triclinic As2S3 (space group P-1), H in an interstitial position (H_i) | ML-r2SCAN+rVV10 with HSE06 band edges (remark: further charges may be stable) | acceptor ionization energy (0/1−): 1.5 eV
Na2MgSiTe4 (space group I-42m), Mg vacancy | ML-r2SCAN+rVV10 with HSE06 band edges (remark: further charges may be stable) | acceptor ionization energy (0/1−): 0.4 eV